Surrogate-model predictions

crystal & functional & work of interfacial separation [J/m^2] \\
\hline
cubic Ir(100) on a cubic V$_3$Ge(110) substrate & ML-predicted r2SCAN+rVV10 & 6.9 \\
cubic SrTiO$_3$(110) on an orthorhombic PtO$_2$(100) substrate & ML-predicted r2SCAN+rVV10 & 2.1 \\